Approximate values from a learned model for known or invented materials (not calculations).

We ran ML-r2SCAN on the (110) surface of Ca5Pt4 [I4/mmm] and found that its surface energy is 0.8 J/m2.
We ran ML-r²SCAN+rVV10 on K5Cu4Sc10S20 [Cmcm, orthorhombic] and found that its shear modulus is 34 GPa.